Task: estimate the ML model of a learned potential result for non-crystalline gallium lanthanum yttrium oxide (Ga0.42La0.39Y0.19O1.5).
Answer: density 5.2 g/cm³

Q: What does an ML model of a learned potential give for non-crystalline Ta-Si-Y-O-N (cation ratio Ta:Si:Y = 36:34:30, N/(N+O) = 0.22)?
A: The density is 5.6 g/cm³.

Task: estimate the ML model of a learned potential result for amorphous As73Ti14Y13 oxide.
Answer: density 3.8 g/cm³

Task: estimate the ML model of a learned potential result for non-crystalline SiLaMgOx (Si:La:Mg = 66:28:6).
Answer: density 3.5 g/cm³

Task: estimate the ML model of a learned potential result for non-crystalline Si–Sb–Te (12 at.% Si, 7 at.% Sb and 81 at.% Te).
Answer: density 5.3 g/cm³

Q: What does an ML model of a learned potential give for amorphous Si56Al37Sr7 oxynitride with 30% N?
A: The density is 2.9 g/cm³.

Task: estimate the ML model of a learned potential result for non-crystalline Si–As–Sb–Te (29 at.% Si, 22 at.% As, 34 at.% Sb and 15 at.% Te).
Answer: density 5.0 g/cm³

Task: estimate the ML model of a learned potential result for non-crystalline Si–S (33 at.% Si and 67 at.% S).
Answer: density 1.8 g/cm³

Task: estimate the ML model of a learned potential result for non-crystalline Ge-Ti-O-N (cation ratio Ge:Ti = 89:11, N/(N+O) = 0.3).
Answer: density 3.8 g/cm³

Q: What does an ML model of a learned potential give for amorphous Sb69Mg31 oxide?
A: The density is 4.2 g/cm³.

Task: estimate the ML model of a learned potential result for amorphous Sb66La34 oxynitride with 33% N.
Answer: density 5.5 g/cm³

Task: estimate the ML model of a learned potential result for non-crystalline Ga–Ge–Si–S (9 at.% Ga, 17 at.% Ge, 13 at.% Si and 61 at.% S).
Answer: density 2.6 g/cm³

Task: estimate the ML model of a learned potential result for amorphous Si51La43Ti6 oxide.
Answer: density 4.3 g/cm³

Task: estimate the ML model of a learned potential result for non-crystalline SiSrAlOx (Si:Sr:Al = 49:40:11).
Answer: density 3.3 g/cm³

Q: What does an ML model of a learned potential give for amorphous Si65Ta35 oxynitride with 31% N?
A: The density is 4.5 g/cm³.

Task: estimate the ML model of a learned potential result for non-crystalline Al–As–Se (6 at.% Al, 19 at.% As and 75 at.% Se).
Answer: density 4.1 g/cm³

Q: What does an ML model of a learned potential give for non-crystalline AlTaScOx (Al:Ta:Sc = 47:27:26)?
A: The density is 4.9 g/cm³.

Task: estimate the ML model of a learned potential result for amorphous Si69Mg15Zr8Al8 oxide.
Answer: density 2.5 g/cm³

Q: What does an ML model of a learned potential give for non-crystalline Ge–Si–As–Te (5 at.% Ge, 9 at.% Si, 5 at.% As and 81 at.% Te)?
A: The density is 5.3 g/cm³.

Q: What does an ML model of a learned potential give for non-crystalline Ga–Si–Sb–Te–S (37 at.% Ga, 16 at.% Si, 3 at.% Sb, 36 at.% Te and 8 at.% S)?
A: The density is 4.6 g/cm³.

Task: estimate the ML model of a learned potential result for non-crystalline Ge–Si–Sb–Se–S (31 at.% Ge, 7 at.% Si, 4 at.% Sb, 16 at.% Se and 42 at.% S).
Answer: density 3.4 g/cm³

Q: What does an ML model of a learned potential give for non-crystalline AlSiYOx (Al:Si:Y = 43:30:27)?
A: The density is 3.4 g/cm³.

Task: estimate the ML model of a learned potential result for non-crystalline AlSiYOx (Al:Si:Y = 56:29:15).
Answer: density 3.1 g/cm³

Q: What does an ML model of a learned potential give for non-crystalline Si-Sc-Al-O-N (cation ratio Si:Sc:Al = 58:21:21, N/(N+O) = 0.33)?
A: The density is 2.9 g/cm³.